Neither calculated nor measured, every value below is a machine-learned model's estimate of what the named method would find. Some random noise has been added.

With exchange and correlation described by ML-estimated hybrid DFT (HSE06), the neutral-state binding energy for the nearest-neighbour configuration of beryllium at a site normally held by Te and fluorine on the Mo sublattice in MoTe2 monolayer is 3.95 eV.
The complex binding energy (neutral defects, energy released on pairing) obtained with ML-estimated hybrid DFT (HSE06) for Mn_{Mo}–Nb_{Mo} in molybdenite (molybdenum disulfide) (P63/mmc, No. 194) is about 0.2 eV.
Note on F on Se's site next to Te on Se's site in zinc-blende ZnSe (F-43m): binding energy for neutral pair from neutral constituents (positive if bound) with ML-estimated hybrid DFT (HSE06) is 0.5 eV.
Within ML-estimated hybrid DFT (HSE06), the pairing energy for neutral defects (positive = bound) for the (Feᵢ + Mnᵢ) complex in cubic GaAs comes to 1.7 eV.
The table lists the ML-estimated hybrid DFT (HSE06) pairing energy (neutral pair from neutral constituents, positive = bound) for the Ta_{W}-Bi_{Se} associate in 2H-WSe2 (#194) as 0.3 eV.
Note that the ML-estimated hybrid DFT (HSE06) complex binding energy (neutral pair from neutral constituents, positive if bound) for Cl on O's site next to Sr on Ge's site in alpha-quartz GeO2 (P3121) is 5.3 eV.
For reference, the ML-estimated hybrid DFT (HSE06) Eb for neutral defects (isolated defects minus complex) for the (Nb_Ce–V_Ce) defect complex in ceria (CeO₂) is 2.4 eV.
For As on Hf's site next to interstitial Li in monoclinic HfO2 (P21/c), ML-estimated hybrid DFT (HSE06) gives the association energy (neutral defects, energy cost of separating the pair) as 1.9 eV.
For C on O's site next to Sn on Ce's site in ceria (CeO2) (Fm-3m), the binding energy of the complex (positive = bound) for neutral defects expected from ML-estimated hybrid DFT (HSE06) is 2.3 eV.
For Pt on Ga's site next to Ta on Ga's site in zinc-blende GaP (F-43m), the ML-estimated hybrid DFT (HSE06) E_bind for neutral pair from neutral constituents (isolated defects minus complex) is 1.0 eV.
Note that the ML-estimated hybrid DFT (HSE06) neutral complex binding energy for WSe2 monolayer containing silicon occupying one W site and the V_W defect as nearest neighbours is about 0.8 eV.
For a vacancy of Y next to Bi on Y's site in cubic Y2O3 (Ia-3), the ML-estimated hybrid DFT (HSE06) binding energy (positive if they attract) (between neutral defects) is about 4.2 eV.
If you need the binding energy of the complex for neutral pair from neutral constituents (energy released on pairing) for a defect pair of a Mn dopant on a Si site and an O dopant on a C site in 4H-carborundum, ML-estimated hybrid DFT (HSE06) gives 2.7 eV.
In this work, the binding energy of the complex (> 0 is attractive) for neutral pair from neutral constituents for interstitial Cl next to interstitial O in BN (F-43m) at the ML-estimated hybrid DFT (HSE06) level is about 2.6 eV.
As for B on Sn's site next to Cl on O's site in alpha-SnO (P4/nmm), the E_bind (neutral pair from neutral constituents, > 0 is attractive) with ML-estimated hybrid DFT (HSE06) comes out at about -0.96 eV.
